ML-r2SCAN meta-GGA predicts that monoclinic Be₂O₅U in C2/c, No. 15 has an electronic permittivity of 3.8.
ML-r2SCAN and HSE06 predicts that monoclinic GdNaO₁₂P₄ in C2/c, No. 15 has an electronic permittivity of 2.5.
ML-r2SCAN meta-GGA predicts that rhombohedral N₄Na₂ThW in R3c, No. 161 has an electronic permittivity of 5.3.
ML-PBEsol+U gives rhombohedral BBrEu₂N₂ in R3̄m, No. 166 an electronic permittivity of 4.4.